Surrogate-model predictions

At the ML-estimated r2SCAN+rVV10 level, HfRu(110) [Pm-3m] on TaS2(0001) [P6_3/mmc] shows a W_sep of 2.51 J m-2.

According to ML-estimated r2SCAN+rVV10, ZrN(100) [Fm-3m] on TaNi2(110) [I4/mmm] has a W_sep of 2.98 J m-2.

At the ML-estimated r2SCAN+rVV10 level, P6/mmm FeSn(10-10) on Cmc21 BaMgF4(010) (remark: this method failed a lab check: work of separation) shows a W_sep of 0.26 J m-2.

At the ML-estimated r2SCAN+rVV10 level, Ta(100) [Im-3m] on YSi2(001) [I4_1/amd] shows a W_sep of 4.32 J m-2.

At the ML-estimated r2SCAN+rVV10 level, I41/amd MoB(001) on Fm-3m PtSn2(110) shows a W_sep of 2.23 J m-2.

At the ML-estimated r2SCAN+rVV10 level, P-3m1 Sb2Te(0001) on P63/mmc Zn(0001) shows a W_sep of 0.57 J m-2.

According to ML-estimated r2SCAN+rVV10, Cmcm ScSi(111) on R-3c Ga2O3(01-12) (remark: this method failed a lab check: work of separation) has a W_sep of 1.74 J m-2.

According to ML-estimated r2SCAN+rVV10, Gd2Ti2O7(110) [Fd-3m] on Rb2PbCl6(110) [Fm-3m] has a W_sep of 0.87 J m-2.

According to ML-estimated r2SCAN+rVV10, RuSi(100) [P2_13] on Li2AgSb(100) [F-43m] has a W_sep of 2.24 J m-2.

According to ML-estimated r2SCAN+rVV10, Fm-3m ZrN(100) on P63/mmc Hf2S(10-12) has a W_sep of 3.17 J m-2.

According to ML-estimated r2SCAN+rVV10, a Nb(110)/ZrO2(110) (polar orthorhombic hafnia structure) stack (remark: this method failed a lab check: a work of adhesion's change between two substrates) has a W_sep of 2.14 J m-2.

According to ML-estimated r2SCAN+rVV10, Mo3Ga(110) [Pm-3n] on Co(0001) [P6_3/mmc] has a W_sep of 4.32 J m-2.

According to ML-estimated r2SCAN+rVV10, ZrB12(111) [Fm-3m] on TbHg(111) [Pm-3m] has a W_sep of 3.97 J m-2.

According to ML-estimated r2SCAN+rVV10, Hf(0001) [P6_3/mmc] on GaSb(111)B [F-43m] (remark: this method failed a lab check: work of separation) has a W_sep of 2.95 J m-2.

At the ML-estimated r2SCAN+rVV10 level, RuB2(100) [Pmmn] on Hf5Si3(0001) [P6_3/mcm] shows a W_sep of 3.95 J m-2.

According to ML-estimated r2SCAN+rVV10, P213 PtAl(111) on P-3m1 SrZn2P2(0001) (remark: this method failed a lab check: work of separation) has a W_sep of 2.31 J m-2.